Formula; Space group; Case; Method; Isotopically pure lattice thermal conductivity [W/(m K)]
Au4Na2S3; C2, No. 5; absolute temperature 300 K; ML-r²SCAN; 0.77